| crystal | symmetry | system | method | remark | result |
|---|---|---|---|---|---|
| Ni<sub>3</sub>AgZn<sub>4</sub> | R-3m | - | ML-r2SCAN | - | formation enthalpy -0.2 eV atom⁻¹ |
| KTlO<sub>2</sub> | R-3m | substitutional carbon impurity at the oxygen site (CO) | ML-r²SCAN with HSE06 band edges | further charges may be stable | donor level (+/0) above E<sub>v</sub> 1.9 eV |
| Cu(001)/LaScO<sub>3</sub>(100) (orthorhombic perovskite type) | - | - | ML-r²SCAN+rVV10 with HSE06 band edges | - | φ<sub>Bn</sub> 2.3 eV |
| Ti<sub>3</sub>La<sub>4</sub>Ge<sub>2</sub> | P-62m | neutral vacancy on the lanthanum sublattice (VLa), La-rich | ML-r2SCAN | - | E<sub>f</sub> 1.6 eV |
| Si<sub>0.21875</sub>Ge<sub>0.65625</sub>Sn<sub>0.125</sub>/Si<sub>0.5</sub>Ge<sub>0.5</sub>, coherently strained to (001)-oriented Si<sub>0.03</sub>Ge<sub>0.97</sub> | - | - | ML-HSE06 + spin-orbit coupling | this method failed a lab check | conduction band offset (Si<sub>0.5</sub>Ge<sub>0.5</sub> relative to Si<sub>0.21875</sub>Ge<sub>0.65625</sub>Sn<sub>0.125</sub>) -0.4 eV |
| non-crystalline Sc<sub>10</sub>Se<sub>63</sub>W<sub>27</sub> | - | - | ML-r²SCAN+rVV10 | a learned potential made the glass | formation energy -0.7 eV atom⁻¹ |
| In<sub>5</sub>AgTe<sub>7</sub>S | Cc | Te and Ag on each other's sites, charge: 0 | ML-r2SCAN | - | antisite pair formation energy (nearby sites) 1.8 eV |
| Zn<sub>2</sub>TaMoO<sub>6</sub> | P2<sub>1</sub>/m | - | ML-r²SCAN+U | without LO-TO splitting | highest-frequency Γ mode without LO–TO splitting 819 cm-1 |
| bcc Mg | - | dilute Te solute | ML-r2SCAN | - | solution energy relative to the elemental solute -0.3 eV |
| Na(110) on TiSi-ended Ti5Si3(0001) (Mn5Si3 structure) | - | - | ML-r²SCAN+rVV10 | this method failed a lab check | ideal work of separation 1.1 J/m² |
| PtSeO5 | P-1 | - | ML-r²SCAN+rVV10 | - | effective mass of electrons 1.0 m0 |
| LiTi<sub>2</sub>Pt<sub>3</sub>(01-12) slab | P-3m1 | - | ML-r2SCAN | - | surface energy γ 1.5 J/m² |
| PdNi<sub>12</sub>Zn<sub>3</sub> | P4/mmm | - | ML-r2SCAN | - | plasma frequency ω<sub>p</sub> 4.7 eV |
| Co<sub>3</sub>Zr(0001) slab | P6<sub>3</sub>/mmc | - | ML-r2SCAN | - | surface energy γ 2.1 J/m² |
| CaLaSiI<sub>3</sub>(01-13) slab | P3m1 | - | an ML model of the study of adsorption in HSE06+D4 (starting from r²SCAN's structures) | - | ΔE<sub>ads</sub> of H (HSE06-D4) -0.3 eV |
| Ag<sub>2</sub>F(10-10)/Lu<sub>2</sub>Si<sub>2</sub>O<sub>7</sub>(110) contact | - | - | ML-r²SCAN+rVV10 with HSE06 band edges | this method failed a lab check | φ<sub>Bn</sub> 3.7 eV |
| Ba in Ta at 400 K | - | - | ML-r2SCAN | - | Gibbs free energy of grain boundary segregation -1.7 eV |
| crystalline In on amorphous Al2O3 with 4.5 O/nm² between them | - | - | ML-r2SCAN | a learned potential made the glass | unrelaxed work of separation 2.3 J/m² |
| N<sub>18</sub>H<sub>16</sub> | C2/c | - | ML-r²SCAN+rVV10 | - | predicted band-gap energy 4.2 eV |
| La<sub>15</sub>Sc<sub>3</sub>Al<sub>12</sub>Zn<sub>2</sub>In<sub>2</sub> | Cmmm | - | ML-r2SCAN | - | K<sub>0</sub> 52 GPa |
| Mg<sub>2</sub>Cd<sub>2</sub>TeS<sub>3</sub> | C2 | - | ML-r²SCAN+rVV10 | - | shear modulus μ 17 GPa |
| fcc Ga(111)/MgBr<sub>2</sub>(0001) contact | - | - | ML-r²SCAN+rVV10 with HSE06 band edges | this method failed a lab check | φ<sub>Bn</sub> 1.6 eV |
| GaAs/InSb<sub>0.125</sub>P<sub>0.875</sub>, coherently strained to (001)-oriented In<sub>0.0625</sub>Ga<sub>0.9375</sub>As | - | - | ML-HSE06 + spin-orbit coupling | this method failed a lab check | conduction band offset (InSb<sub>0.125</sub>P<sub>0.875</sub> relative to GaAs) -0.2 eV |
| Fr₁₂ErIn₃F₂₄ | P4/mmm, #123 | - | ML-r2SCAN | 4f levels left out | predicted band-gap energy 5.0 eV |